Q: What does ML-r2SCAN with HSE06's shift give for melt-quenched amorphous Al0.35Ta0.33La0.32O1.83 (remark: a learned potential made the glass; this method failed a lab check)?
A: The estimated optical gap E_opt from Tauc extrapolation is 5.18 eV.

Task: estimate the ML-r2SCAN with HSE06's shift result for amorphous Sb22In7Ti5Se66 (remark: a learned potential made the glass; this method failed a lab check).
Answer: estimated optical gap E_opt from Tauc extrapolation 1.31 eV

Task: estimate the ML-r2SCAN with HSE06's shift result for melt-quenched amorphous lanthanum tin oxynitride (Sn/(La+Sn) = 0.5, N/(N+O) = 0.15) (remark: a learned potential made the glass; this method failed a lab check).
Answer: estimated optical gap E_opt from Tauc extrapolation 2.96 eV

Q: What does ML-r2SCAN with HSE06's shift give for melt-quenched amorphous Sb0.05Te0.25Se0.7 (remark: a learned potential made the glass; this method failed a lab check)?
A: The estimated optical gap E_opt from Tauc extrapolation is 0.91 eV.